Machine-learning estimates, not calculations

Pm-3m ScPt(111) on Cmcm NiB(110) / estimated r²SCAN+rVV10 / separation work 3.65 J/m^2
BP(100)/SiC(110) (F-43m) junction / estimated r²SCAN+rVV10 / separation work 3.78 J/m^2
Ga(100)/MoSi2(001) junction / estimated r²SCAN+rVV10 / separation work 1.78 J/m^2
Ir2Si(010)/RuAl(110) junction / estimated r²SCAN+rVV10 / separation work 5.11 J/m^2